ML estimates for real and hypothetical materials:

Compound, Space group, Method, Remark, Result
In0.0625Al0.125Ga0.8125N/AlN on a (10−10) Al0.1875Ga0.8125N substrate, -, ML-HSE06+SOC, this method failed a lab check, ΔEc (second layer relative to the first layer) 1.25 eV
Rh2Sn5, "C2/c, No. 15", ML-DFT (r2SCAN), -, bulk modulus K 94 GPa